## Rh9Ni14CrTi14 (space group Immm, no. 71)
ML-r2SCAN results
interband ε2 at 5 eV: 10

## Al2NiTh (space group F-43m, no. 216)
ML-r2SCAN results
interband ε2 at 5 eV: 10